Estimates, from a fitted model

For each compound: ML-estimated phonon thermal conductivity [W/mK]; ML-estimated bulk modulus K [GPa]; ML-estimated heat of formation [eV per atom]
Yb$_4$Sn$_5$Bi$_2$Pd$_2$: 1.5, 64, -0.75
CsPd2S3: 2.5, 24.9, -0.71
Na$_4$Tm$_2$Sn$_3$O$_{10}$: 2.8, 95, -2.44
RbBe4P3: 6.6, 56, -0.51
Nd$_{0.765}$Sn$_{0.085}$Fe$_4$Sb$_{12}$: 1.2, 90, -0.19
Sr$_2$ZrRuO$_6$: 3.7, 170, -2.83
SrMgP: 3.5, 49.1, -0.94
As$_2$CoEu: 4.1, 63, -0.82